Machine-learning estimates for known or invented materials (not first-principles results)

crystal, space group, system, method, remark, ionization potential [eV]
monoclinic Nd2ScP2BrO9, C2/m, "(131) surface plane, from the bulk band edges", ML-DFT-HSE06, 4f levels left out, 7.74
monoclinic YSb15O24, Pm, "(010) surface plane, from the bulk band edges", ML-DFT-HSE06, -, 6.10
Sr4N2S, Cmcm, "(001) surface, from the bulk band edges", ML-DFT-HSE06, -, 2.52
tetragonal YSbO4, I41/amd, "(100) surface plane, from the bulk band edges", ML-DFT-r2SCAN, -, 7.97